# Properties predicted by machine learning for real and hypothetical materials (not first-principles results)

According to ML-r2SCAN, Ba4Ra6H5I5O30 (Cm) (at 300 K) has a coherence contribution to lattice thermal conductivity in percent of 33.4.